Pm-3m MgAg(110) on Pnma GdAlO3(100) | ML-r2SCAN+rVV10 with HSE06 band edges (remark: this method failed a lab check; 4f levels left out) | n-type Schottky barrier 2.32 eV
Mn2Ga7Pt15Au7 (space group Cccm) | ML-DFT (r2SCAN) | predicted VBM–CBM gap 0.00 eV
amorphous Al52Ge27Y21 oxide | ML-r2SCAN with HSE06's shift (remark: a learned potential made the glass; this method failed a lab check) | predicted Tauc gap 5.07 eV
FrLi3S2 (space group C2/m), (10-1) surface | ML-DFT (r2SCAN) | ionization energy 4.07 eV
rhombohedral Ga2Zn2Ca2Sr (space group R-3m, no. 166) | ML-DFT (r2SCAN) | modulus of rigidity 26.0 GPa
melt-quenched amorphous Si0.39La0.24Mg0.23Ti0.14O1.65 | ML-DFT (r2SCAN) (remark: a learned potential made the glass) | energy of formation per atom -3.19 eV atom⁻¹
Ca(001) on NaCl(110) (rock salt structure) | ML-r2SCAN+rVV10 with HSE06 band edges | n-type Schottky barrier 0.95 eV
1L-Bi2Se3 on a gold (100) electrode | ML-r2SCAN+rVV10 | work per unit area to rigidly separate the interface 0.76 J/m²
SrCaP2O7 (space group P21/c), (010) surface | ML-DFT (r2SCAN) | surface formation energy 0.70 J/m²
rhombohedral RbYS2 (10-14)/monoclinic aluminum niobate (20-1) junction | ML-r2SCAN+rVV10 with HSE06 band edges | valence band offset (RbYS2 relative to AlNbO4) 1.63 eV
melt-quenched amorphous aluminum lanthanum boron oxynitride (Al0.75La0.21B0.04O0.766N0.49) | ML-r2SCAN+rVV10 (remark: a learned potential made the glass) | Young's modulus (Y) 135 GPa
S in the Cu matrix (T = 400 K) | ML-DFT (r2SCAN) | free energy of grain boundary segregation -1.04 eV
La2Ni3 contact on aluminum nitride (10-10) | ML-r2SCAN with HSE06 band edges (remark: this method failed a lab check) | n-type Schottky barrier 2.74 eV
orthorhombic Lu2O3 (space group Pnma, no. 62), H_i, growth conditions giving the lowest defect formation energy | ML-r2SCAN with HSE06 band edges (remark: further charges may be stable) | formation energy (EF = Eg/2) 0.71 eV
Ru (space group Fm-3m), (331) surface | ML-DFT (r2SCAN) | surface formation energy 3.07 J/m²
tetragonal InZnSiAs3 (space group I-42d, no. 122), (110) face | ML-DFT (r2SCAN) | ionization energy 5.26 eV